Compound, Space group, Case, Theory, γ_surf [J/m²]
Sc7O2N5, Immm, (121) facet, ML-r²SCAN, 1.44
CaSb2O4, Pbcm, (110) facet, ML-r²SCAN, 0.30